Surrogate-model predictions

At the ML-predicted r2SCAN+rVV10 level, cubic TiIr$_3$(100) deposited on hexagonal Pt$_2$Ge(10-10) shows a work of separation of 4.92 J/m².
According to ML-predicted r2SCAN+rVV10, P63/mmc Sr(10-10) on R-3m Bi2Te2S(0001) (remark: this method failed a lab check: work of separation) has a work of separation of 1.27 J/m².
According to ML-predicted r2SCAN+rVV10, hexagonal Co(10-11) deposited on zinc-blende ZnTe(110) (remark: this method failed a lab check: work of separation) has a work of separation of 1.47 J/m².
At the ML-predicted r2SCAN+rVV10 level, NaTl-type LiGa(111) deposited on tetragonal CoPt(100) shows a work of separation of 3.15 J/m².